The following values are all machine-learning estimates of the named functional's results, rather than calculations or measurements. Some random noise has been added.

ML-estimated r2SCAN predicts the dopant segregation energy for interstitial vanadium sitting between the TiAl2 (relaxed from COD 1528043) film and the Si(001) surface (remark: an idealized interface) to be about -2.03 eV.
We report the ML-estimated r2SCAN segregation energy per atom (most stable interface position minus a position inside the semiconductor) for one Al atom in an interstitial position at the plane of contact between Nb3Ge (A15) and Si(001) (remark: an idealized interface) as -2.4 eV.
[ML-estimated r2SCAN] The interfacial segregation energy (energy at the preferred interface site, taking the semiconductor interior as zero) for Sn on a host lattice site placed at the RhGe (MnP type)-on-Ge(001) interface (remark: an idealized interface) is -0.43 eV.
[ML-estimated r2SCAN] The segregation energy (minimum dopant energy over interface sites minus its energy within the semiconductor) for a single Hf interstitial at an interface site in the HfSi/SiGe(110) stack (remark: an idealized interface) is about -2.8 eV.
The ML-estimated r2SCAN value of the segregation energy (minimum dopant energy over interface sites minus its energy within the semiconductor) for HfGe (FeB type) on Si(001) with Mg substituting for Si at the interface (remark: an idealized interface) is -3.78 eV.
The ML-estimated HSE06 number for the binding energy (cost of moving the two defects far apart, all species neutral) of an interstitial C atom next to an extra Ti atom between lattice sites in zinc-blende GaAs is about 2.4 eV.
We consider rutile TiO2 containing Sr at a site normally held by Ti and one Ru atom in an interstitial position as nearest neighbours, for which the ML-estimated HSE06 neutral binding energy (referenced to the two isolated neutral defects, positive if pairing is favoured) is 4.36 eV.
